These calculated values have been blurred a little, so none is exact

Compound & Symmetry & Case & Functional & Remark & Result \\
\hline
hexagonal La2O3 & P-3m1 & vacancy on the La site & approximate HSE06 & the host may rearrange around v_La(0); the host may rearrange around v_La(-1) & thermodynamic charge transition level (0/-1) from the valence band 1.4 eV \\
polar orthorhombic HfO2 & - & N_O-Y_Hf pair & approximate HSE06 & - & +1/0 ionization level above the VBM 2.39 eV \\
corundum (Al2O3) & - & Cl_O substitution paired with substitutional nitrogen on the oxygen sublattice & approximate HSE06 & the host may rearrange around Cl_O–N_O(-2); at or just beyond a band edge in HSE06 & 0/-2 thermodynamic level (from VBM) 8.35 eV \\
Hf0.5Zr0.5O2 in hafnia's polar orthorhombic form, with Hf and Zr in alternate (001) planes & - & substitutional lanthanum on the zirconium sublattice next to a lanthanum atom occupying a zirconium site & approximate HSE06 & La_Zr–La_Zr(0) has rearranged away from the named sites; the host may rearrange around La_Zr–La_Zr(0) & 0/-2 thermodynamic level (from VBM) 1.26 eV \\
monoclinic ZrO2 & - & N replacing an O atom & approximate HSE06 & - & ε(+2/-1) − E_V 1.94 eV \\
cubic Y2O3 & Ia-3 & vacant O site & approximate HSE06 & at or just beyond a band edge in HSE06 & thermodynamic -1/-2 level above the valence band 6.01 eV \\
4H-SiC & - & Mg on Si's site next to Si on C's site & approximate HSE06 & - & ε(+3/0) above the valence band maximum 1.49 eV \\
diamond cubic Si & - & S on Si's site next to interstitial C & approximate HSE06 & S_Si–C_i(0) can rearrange into a lower defect; S_Si–C_i(0) has rearranged away from the named sites; S_Si–C_i can rearrange into a lower defect & transition level for +1/0 relative to the VBM 0.08 eV \\
rutile SnO2 & - & one In atom in place of a host Sn atom and In on the Sn sublattice on neighbouring sites & approximate HSE06 & - & energy of the -1/-2 transition above the valence band top 1.27 eV \\
quartz (SiO2) & P3221 & C_O-Ga_Si complex & approximate HSE06 & C_O–Ga_Si can rearrange into a lower defect & location of ε(0/-1) above the valence band edge 4.08 eV \\